Neural-network predictions for possibly hypothetical materials:

With ML-r2SCAN with hybrid band edges, we obtain for a-Tm2O3/3C-SiC (remark: a learned potential made the glass; this method failed a lab check; 4f levels left out) a conduction band offset of Tm2O3 with respect to 3C-SiC of 2.77 eV.

With ML-r2SCAN with hybrid band edges, we obtain for a-Si0.8Hf0.2O1.45N0.36/4H-SiC (remark: a learned potential made the glass; this method failed a lab check) a conduction band offset of Si0.8Hf0.2O1.45N0.36 with respect to 4H-SiC of 2.14 eV.

Calculations on a-Al0.7B0.3O0.6N0.6/InGaAs2 with ML-r2SCAN with hybrid band edges (remark: a learned potential made the glass; this method failed a lab check) yield a conduction band offset of Al0.7B0.3O0.6N0.6 with respect to InGaAs2 of 3.05 eV.

With ML-r2SCAN with hybrid band edges, we obtain for a-DyGaO3/GaN (remark: a learned potential made the glass; this method failed a lab check; 4f levels left out) a conduction band offset of DyGaO3 with respect to GaN of 0.96 eV.

With ML-r2SCAN with hybrid band edges, we obtain for amorphous Mg0.9Ba0.1O1 on GaN (remark: a learned potential made the glass; this method failed a lab check) a conduction band offset of Mg0.9Ba0.1O1 with respect to GaN of 1.12 eV.

Calculations on a-Tm0.9Ga0.1O1.5/GaAs with ML-r2SCAN with hybrid band edges (remark: a learned potential made the glass; this method failed a lab check; 4f levels left out) yield a conduction band offset of Tm0.9Ga0.1O1.5 with respect to GaAs of 1.73 eV.

With ML-r2SCAN with hybrid band edges, we obtain for amorphous Y0.9Si0.1O1.55 on SiGe3 (remark: a learned potential made the glass; this method failed a lab check) a conduction band offset of Y0.9Si0.1O1.55 with respect to SiGe3 of 2.41 eV.

With ML-r2SCAN with hybrid band edges, we obtain for amorphous Pr0.7Ga0.3O1.5 on 4H-SiC (remark: a learned potential made the glass; this method failed a lab check; 4f levels left out) a conduction band offset of Pr0.7Ga0.3O1.5 with respect to 4H-SiC of -0.02 eV.